Estimates for ideal, clean interfaces

formula, functional, remark, work of separation [J m⁻²]
Cu3Au(111) on TiSi(001) (FeB structure), ML-r2SCAN+rVV10, "this method has passed no lab check, and failed one on pairs that react", 2.83
Ta5N6(10-10) (P63/mcm)/GeAsSe(001) (Pnna), ML-r2SCAN+rVV10, this method failed a lab check: work of separation, 1.63
NbN(100) (Fm-3m)/NdPt2(110) (Fd-3m), ML-r2SCAN+rVV10, -, 2.09
In(110) (I4/mmm)/Ge3N4(10-10) (P31c), ML-r2SCAN+rVV10, this method failed a lab check: work of separation, 2.1
CuAl(10-1) (C2/m)/MgPd(100) (Pm-3m), ML-r2SCAN+rVV10, -, 3.57
CoSi2(110) (Fm-3m)/Fe2B(211) (I4/mcm), ML-r2SCAN+rVV10, -, 4.11
NbSi2(0001) (P6222)/WB2(0001) (P63/mmc), ML-r2SCAN+rVV10, -, 5.24
CaSe(100) (Fm-3m)/CaPtO3(010) (Cmcm), ML-r2SCAN+rVV10, -, 1.54